Estimated by a model fitted to DFT

- tetragonal Ni2B (101)/cubic YPo (100) interface: ML-predicted r²SCAN+rVV10 W_sep 2.4 J/m^2
- P-43m Cu3TaSe4(110) on P4/nmm SnO(001): ML-predicted r²SCAN+rVV10 W_sep 0.6 J/m^2
- P6/mmm YGa2(10-11) on P-4m2 Ga2AsP(100) [zincblende (110)]: ML-predicted r²SCAN+rVV10 (remark: this method failed a lab check: work of separation) W_sep 1.5 J/m^2
- tetragonal CoGa3 (100)/cubic Ge (100) interface: ML-predicted r²SCAN+rVV10 (remark: this method failed a lab check: work of separation) W_sep 1.9 J/m^2
- Fm-3m ScB12(100) on Im-3m Nb(100): ML-predicted r²SCAN+rVV10 W_sep 5.2 J/m^2
- hexagonal MgB2 (10-11)/cubic ScPd3 (100) interface: ML-predicted r²SCAN+rVV10 W_sep 3.3 J/m^2
- Ce(111) on LiNbO3(11−20) (lithium niobate structure): ML-predicted r²SCAN+rVV10 (remark: this method failed a lab check: a work of adhesion's change between two substrates) W_sep 2 J/m^2
- tetragonal V3B2 (110)/rhombohedral BiI3 (01-12) interface: ML-predicted r²SCAN+rVV10 (remark: this method failed a lab check: work of separation) W_sep 2.6 J/m^2
- hexagonal Ti (0001)/orthorhombic Bi2O2S (021) interface: ML-predicted r²SCAN+rVV10 (remark: this method failed a lab check: work of separation) W_sep 3.9 J/m^2
- rhombohedral Pt2Te3 (0001)/trigonal Pd3P2S8 (0001) interface: ML-predicted r²SCAN+rVV10 (remark: this method failed a lab check: work of separation) W_sep 0.2 J/m^2
- anti-ThCr2Si2-type Gd2BiO2 (101)/trigonal HfTe2 (0001) interface: ML-predicted r²SCAN+rVV10 W_sep 0.6 J/m^2
- MoSi2-type TaNi2 (110)/orthorhombic BaPd (111) interface: ML-predicted r²SCAN+rVV10 W_sep 2.3 J/m^2
- orthorhombic YGe (010)/α-Pt2Si (101) interface: ML-predicted r²SCAN+rVV10 W_sep 2.6 J/m^2
- Al3Sc(111) on CdF2(111) (fluorite structure): ML-predicted r²SCAN+rVV10 (remark: this method failed a lab check: a work of adhesion's change between two substrates) W_sep 1.3 J/m^2
- Pm-3m MgAu(110) on I41/amd HfSiO4(101): ML-predicted r²SCAN+rVV10 (remark: this method failed a lab check: work of separation) W_sep 1.8 J/m^2
- pyrochlore Bi2Ru2O7 (111)/β-PbF2 (111) interface: ML-predicted r²SCAN+rVV10 (remark: this method failed a lab check: work of separation) W_sep 0.9 J/m^2